These calculated values have been blurred a little, so none is exact

compound  symmetry  case  functional  remark  transition level above valence band (+1/0) [eV]
monoclinic HfO2  P2_1/c, no. 14  C-S pair (C_O–S_O)  approximate hybrid DFT (HSE06)  a level of C_O–S_O may be missing  3.43